Surrogate-model predictions

{"compound": "monoclinic HfZrO4 (hafnium zirconium oxide)", "space_group": "Pc, monoclinic", "system": "N_O-O_i pair, atomically ordered alloy", "method": "ML-DFT-HSE06", "remark": "shallow levels aren't counted", "transition level above valence band (+5/+3) [eV]": 1.03}
{"compound": "tetragonal rutile O2Sn", "system": "Ga_Sn-Sr_Sn pair", "method": "ML-DFT-HSE06", "remark": "shallow levels aren't counted", "transition level above valence band (+1/0) [eV]": 0.5}
{"compound": "wurtzite AlN", "space_group": "P63mc", "system": "As on N's site next to Ca on Al's site", "method": "ML-predicted DFT-HSE06", "remark": "shallow levels aren't counted", "transition level above valence band (+4/+3) [eV]": 0.5}
{"compound": "α-quartz O2Si", "space_group": "P3221, trigonal", "system": "Li_Si-Zn_Si pair", "method": "ML-estimated DFT-HSE06", "remark": "shallow levels aren't counted", "transition level above valence band (+1/0) [eV]": 1.08}
{"compound": "alpha-Al2O3", "system": "V_Al-Cu_i pair", "method": "ML-predicted DFT-HSE06", "remark": "shallow levels aren't counted", "transition level above valence band (-1/-2) [eV]": 4.08}
{"compound": "monoclinic HfO2", "system": "Fe_Hf-V_Hf pair", "method": "ML-estimated DFT-HSE06", "remark": "shallow levels aren't counted", "transition level above valence band (-4/-5) [eV]": 2.45}
{"compound": "rutile GeO2", "space_group": "P42/mnm, tetragonal", "system": "P_O-K_i pair", "method": "surrogate DFT-HSE06", "remark": "shallow levels aren't counted", "transition level above valence band (+6/+4) [eV]": 0.62}
{"compound": "wurtzite OZn", "space_group": "P63mc, hexagonal", "system": "N_O-Sr_Zn pair", "method": "ML-predicted DFT-HSE06", "remark": "shallow levels aren't counted", "transition level above valence band (+4/+3) [eV]": 0.05}
{"compound": "2H-WSe2", "space_group": "P63/mmc", "system": "Ga on W's site next to interstitial Be", "method": "surrogate DFT-HSE06", "remark": "shallow levels aren't counted", "transition level above valence band (0/-1) [eV]": 0.61}
{"compound": "4H-CSi", "system": "Ga_C-S_Si pair", "method": "ML-predicted DFT-HSE06", "remark": "shallow levels aren't counted", "transition level above valence band (0/-1) [eV]": 2.78}
{"compound": "bixbyite In2O3", "space_group": "Ia-3, cubic", "system": "Te_O-Ni_i pair", "method": "estimated DFT-HSE06", "remark": "shallow levels aren't counted", "transition level above valence band (+4/+2) [eV]": 0.7}
{"compound": "cubic C", "space_group": "Fd-3m, cubic", "system": "complex formed by a C interstitial and a vanadium interstitial defect", "method": "ML-estimated DFT-HSE06", "remark": "shallow levels aren't counted", "transition level above valence band (0/-1) [eV]": 4.28}